Learned estimates of DFT results for known or invented materials (not first-principles results):

Te0.54H0.46 glass / ML-r²SCAN+rVV10 (remark: a learned potential made the glass) / Young's modulus: 24.8 GPa
amorphous Ag20Te80 / ML-r²SCAN+rVV10 (remark: a learned potential made the glass) / Young's modulus: 28.1 GPa
Zr0.45Ge0.34W0.21O2.21 glass / ML-r²SCAN+rVV10 (remark: a learned potential made the glass) / Young's modulus: 71 GPa
C-H glass (24 at.% H, balance C, density 2.692 g/cm³) / ML-r²SCAN+rVV10 (remark: a learned potential made the glass) / Young's modulus: 501 GPa
amorphous Co91Mg9 oxide / ML-r²SCAN+rVV10 (remark: a learned potential made the glass) / Young's modulus: 111 GPa
Ti0.2As0.08Se0.72 glass / ML-r²SCAN+rVV10 (remark: a learned potential made the glass) / Young's modulus: 22.3 GPa
As0.04Te0.64Se0.32 glass / ML-r²SCAN+rVV10 (remark: a learned potential made the glass) / Young's modulus: 17.6 GPa
In0.52Zn0.26Ga0.22Ox glass / ML-r²SCAN+rVV10 (remark: a learned potential made the glass) / Young's modulus: 105 GPa
Ga0.28Zn0.27Si0.25W0.2O1.79 glass / ML-r²SCAN+rVV10 (remark: a learned potential made the glass) / Young's modulus: 61 GPa
non-crystalline Ni–La–Ir (50 at.% Ni, 25 at.% La and 25 at.% Ir) / ML-r²SCAN (remark: a learned potential made the glass; the modulus is about 15% above a fully relaxed glass's) / Young's modulus: 75 GPa
Co0.28P0.08H0.64 glass / ML-r²SCAN (remark: a learned potential made the glass; the modulus is about 15% above a fully relaxed glass's) / Young's modulus: 97 GPa
Sn0.41Zn0.3W0.29O1.99 glass / ML-r²SCAN+rVV10 (remark: a learned potential made the glass) / Young's modulus: 84 GPa
amorphous Ta66La34 oxide / ML-r²SCAN+rVV10 (remark: a learned potential made the glass) / Young's modulus: 85 GPa
non-crystalline Co0.79B0.21 / ML-r²SCAN (remark: a learned potential made the glass; the modulus is about 15% above a fully relaxed glass's) / Young's modulus: 179 GPa
Ge0.74In0.26O1.87 glass / ML-r²SCAN+rVV10 (remark: a learned potential made the glass) / Young's modulus: 67 GPa
P0.66Al0.24Ti0.1O2.21 glass / ML-r²SCAN+rVV10 (remark: a learned potential made the glass) / Young's modulus: 63 GPa
amorphous Co88B5Si4P3 / ML-r²SCAN (remark: a learned potential made the glass; the modulus is about 15% above a fully relaxed glass's) / Young's modulus: 159 GPa
zirconium aluminum oxynitride glass (Al/(Zr+Al) = 0.16, N/(N+O) = 0.41) / ML-r²SCAN+rVV10 (remark: a learned potential made the glass) / Young's modulus: 151 GPa
Si0.55Al0.3Y0.15O1.775 glass / ML-r²SCAN+rVV10 (remark: a learned potential made the glass) / Young's modulus: 86 GPa
tellurium silicon strontium oxynitride glass (Si/(Te+Si+Sr) = 0.26, Sr/(Te+Si+Sr) = 0.09, N/(N+O) = 0.35) / ML-r²SCAN+rVV10 (remark: a learned potential made the glass) / Young's modulus: 58 GPa
In0.57Nb0.17Zn0.14W0.12O1.78 glass / ML-r²SCAN+rVV10 (remark: a learned potential made the glass) / Young's modulus: 91 GPa
non-crystalline Ni0.43Fe0.28Co0.22Hf0.07 / ML-r²SCAN (remark: a learned potential made the glass; the modulus is about 15% above a fully relaxed glass's) / Young's modulus: 141 GPa
amorphous Ta79Al11Zn6Zr4 oxide / ML-r²SCAN+rVV10 (remark: a learned potential made the glass) / Young's modulus: 95 GPa
Nb0.18Y0.16Si0.2H0.46 glass (density 1.844 g/cm³) / ML-r²SCAN+rVV10 (remark: a learned potential made the glass) / Young's modulus: 88 GPa